FeCaSiC (P4/nmm) by ML-r2SCAN → permittivity at 633 nm (ε1) 1
Ni2TiZn (P21/m) by ML-r2SCAN (remark: probably metallic, and in good metals electrons carry most of the heat) → minimum lattice thermal conductivity 1.1 W/(m K)
NiRbO2 (C2/m) by ML-r2SCAN+U → vibrational free energy (100 K) 52 meV/atom
RhGaSrO4 (Imma) by ML-r2SCAN → transverse sound speed 2.6 km/s
VCa4O4 (P-1) by ML-r2SCAN → universal anisotropy index 0.3
TiO2(110) (brookite structure) covered by Na(110) by ML-r2SCAN+rVV10 (remark: this method failed a lab check) → work of adhesion (at most twice the metal's surface energy) 0.6 J/m²
RhCuZnAl (Pm-3) by ML-r2SCAN → hydrostatic bulk modulus 170 GPa
ScZn2MgCa2 (P-3m1) by ML-r2SCAN → interband ε2 (2 eV) 11
Rh2TaSb (P42/mmc) by ML-r2SCAN → permittivity at 633 nm (ε2) 27
MgBe2Te3(110) (Cmc21), from the bulk band edges by ML-r2SCAN → electron affinity 2.8 eV
Au4MgSc2Sr (R-3m) by ML-r2SCAN → estimated band gap with spin-orbit coupling 0.0 eV
WUO6 (P21/c) by ML-r2SCAN → estimated band gap with spin-orbit coupling 2.0 eV